Estimated by a model fitted to DFT

At the surrogate r2SCAN+rVV10 level, the Pd(110)/GaP(110) interface (remark: this method failed a lab check: work of separation) shows an ideal work of separation of 2.69 J m-2.
At the surrogate r2SCAN+rVV10 level, the NiSi(001)/TaB$_{2}$(10-11) interface shows an ideal work of separation of 2.56 J m-2.
According to surrogate r2SCAN+rVV10, the FeSe$_{2}$(101)/CaS(100) interface has an ideal work of separation of 0.6 J m-2.
At the surrogate r2SCAN+rVV10 level, Fm-3m Rb2S(110) on R-3m Bi2GeTe4(0001) shows an ideal work of separation of 0.33 J m-2.
According to surrogate r2SCAN+rVV10, the Y$_{6}$WO$_{12}$(01-12)/NaF(100) interface has an ideal work of separation of 0.74 J m-2.
At the surrogate r2SCAN+rVV10 level, R-3m Y2C(0001) on R-3m PdCoO2(01-12) shows an ideal work of separation of 4.01 J m-2.
According to surrogate r2SCAN+rVV10, Nb(110) on top of C-terminated WC(0001) (remark: this method has passed no lab check, and failed one on pairs that react) has an ideal work of separation of 7.92 J m-2.
At the surrogate r2SCAN+rVV10 level, the Pd$_{3}$Sn(100)/Be(0001) interface shows an ideal work of separation of 4.12 J m-2.
According to surrogate r2SCAN+rVV10, the CuAl(11-2)/InN(11-20) interface (remark: this method failed a lab check: work of separation) has an ideal work of separation of 2.31 J m-2.
At the surrogate r2SCAN+rVV10 level, P63/mmc Ti(0001) on Cmcm HfTe5(010) shows an ideal work of separation of 2.1 J m-2.
According to surrogate r2SCAN+rVV10, the Pt(111)/Mg$_{2}$Sn(110) interface (remark: this method failed a lab check: work of separation) has an ideal work of separation of 2.97 J m-2.
At the surrogate r2SCAN+rVV10 level, the BaPd(010)/RbO(001) interface (remark: this method failed a lab check: work of separation) shows an ideal work of separation of 0.18 J m-2.